# Properties predicted by machine learning for possibly hypothetical materials (not simulated directly)

According to ML-r²SCAN, Pt$_{4}$BiCrZn$_{4}$ [R3m] has a bare plasma frequency ω$_{pl}$ of 3.89 eV. At the ML-r²SCAN level, the (21$\bar{3}$0) face of Ti$_{6}$Ge [P6$_{3}$/m] shows an E$_{vac}$ − E$_{F}$ of 3.61 eV.